Q: What does ML-DFT-r2SCAN give for K$_{2}$Na$_{3}$Ac$_{2}$Eu$_{3}$Cr$_{10}$O$_{40}$ (space group P-1, triclinic)?
A: The CBM effective mass is 48 m0.

Task: estimate the ML-r²SCAN+rVV10 result for Cs$_{4}$H$_{2}$FCl (space group P2/m, monoclinic).
Answer: CBM effective mass 0.6 m0

Q: What does ML-DFT-r2SCAN give for Ba$_{5}$Al$_{12}$SnO$_{24}$ (barium aluminum tin oxide) (space group P3, trigonal)?
A: The CBM effective mass is 1.0 m0.

Q: What does ML-DFT-r2SCAN give for CaSb2O6 (space group P3m1)?
A: The CBM effective mass is 0.4 m0.

Q: What does ML-DFT-r2SCAN give for K$_{2}$Hf$_{2}$Se$_{5}$ (potassium hafnium selenide) (space group Cmc2$_{1}$, orthorhombic)?
A: The CBM effective mass is 0.7 m0.

Q: What does ML-r²SCAN+rVV10 give for C15H7F3N2OS (space group C2)?
A: The CBM effective mass is 6 m0.

Q: What does ML-DFT-r2SCAN give for Sr$_{4}$LiCuO$_{6}$ (strontium lithium copper oxide) (space group Immm, orthorhombic)?
A: The CBM effective mass is 2.8 m0.

Task: estimate the ML-r²SCAN+U result for P$_{2}$MnPdO$_{6}$ (space group R3, rhombohedral).
Answer: CBM effective mass 9 m0

Task: estimate the ML-r²SCAN+rVV10 result for CsScTe$_{2}$ (cesium scandium telluride) (space group P6$_{3}$/mmc, hexagonal).
Answer: CBM effective mass 0.6 m0

Q: What does ML-r²SCAN+rVV10 give for Sr$_{2}$ZnAsP (space group Pmmn, orthorhombic)?
A: The CBM effective mass is 0.4 m0.

Q: What does ML-DFT-r2SCAN give for K$_{2}$Na$_{4}$Sr$_{2}$H$_{17}$Rh$_{3}$ (space group P-1, triclinic)?
A: The CBM effective mass is 0.9 m0.

Task: estimate the ML-DFT-r2SCAN result for AlV$_{2}$GaO$_{8}$ (aluminum vanadium gallium oxide) (space group Imm2, orthorhombic).
Answer: CBM effective mass 4 m0